- Y2MoN3 (space group No. 71), (017) surface plane: ML-DFT (r2SCAN) surface energy 1.4 J/m^2
- KTl3Cu4O4 (space group No. 8), (001) surface plane: ML-r2SCAN+U+rVV10 surface energy 0.3 J/m^2
- Pt2VAl (space group No. 63), (041) surface plane: ML-DFT (r2SCAN) surface energy 1.9 J/m^2
- BiIr2O7 (space group No. 15), (010) surface plane: ML-r2SCAN+rVV10 surface energy 1.1 J/m^2
- TlYTeSe (space group No. 216), (110) surface plane: ML-r2SCAN+rVV10 surface energy 0.5 J/m^2
- Ag8VS6 (space group Pmn21), (001) surface: ML-r2SCAN+D4 surface energy 0.4 J/m^2
- Hf4NiBi2 (space group No. 140), (112) surface plane: ML-r2SCAN+rVV10 surface energy 1.4 J/m^2
- HfRh3Ga2 (space group No. 164), (01-11) surface plane: ML-DFT (r2SCAN) surface energy 1.7 J/m^2
- CsBaSb (space group No. 129), (103) surface plane: ML-DFT (r2SCAN) surface energy 0.3 J/m^2
- Ti2PbO6 (space group No. 150), (0001) surface plane: ML-DFT (r2SCAN) surface energy 1.0 J/m^2
- Dy3PbC (space group Pm-3m), (310) surface: ML-DFT (PBEsol) surface energy 1.4 J/m^2
- RhIr (space group Pm-3m), (111) surface: ML-DFT (PBEsol) surface energy 2.6 J/m^2